Compound & Method & Remark & Ideal work of separation with unrelaxed surfaces [J m⁻²] \\
\hline
In3Ta/a-SiO2 & ML-DFT-r2SCAN & a learned potential made the glass & 0.07 \\
Tl3Co on amorphous HfO2 & ML-DFT-r2SCAN & a learned potential made the glass & 0.35 \\
CdTc/a-HfO2 & ML-DFT-r2SCAN & a learned potential made the glass & 0.69 \\
Tc3Mo/a-Al2O3, interfacial oxygen 4.5 nm⁻² & ML-DFT-r2SCAN & a learned potential made the glass & 2.08 \\
Hf3Y on amorphous ZrO2 with 4.5 O/nm² between them & ML-DFT-r2SCAN & a learned potential made the glass & 4.15 \\
Mg3Ti on amorphous ZrO2 with 7 O/nm² between them & ML-DFT-r2SCAN & a learned potential made the glass & 3.34 \\
Lu/a-HfO2, interfacial oxygen 4.5 nm⁻² & ML-DFT-r2SCAN & a learned potential made the glass & 4.54 \\
Fe3Cu/a-ZrO2 & ML-DFT-r2SCAN & a learned potential made the glass & 1.71 \\
Ir3Ag on amorphous SiO2 & ML-DFT-r2SCAN & a learned potential made the glass & 0.46 \\
PbTi/a-ZrO2, interfacial oxygen 4.5 nm⁻² & ML-DFT-r2SCAN & a learned potential made the glass & 3.24 \\
Ir3Cu on amorphous HfO2 & ML-DFT-r2SCAN & a learned potential made the glass & 1.88 \\
CdNi on amorphous Al2O3 with 2 O/nm² between them & ML-DFT-r2SCAN & a learned potential made the glass & 1.60 \\